Machine-learning estimates, not calculations

ML-estimated r2SCAN+rVV10 run on B-terminated YB2 (0001) (aluminium diboride type) with a Ru (0001) overlayer (remark: this method has passed no lab check, and failed one on pairs that react) finished: interfacial cleavage energy = 5.95 J/m^2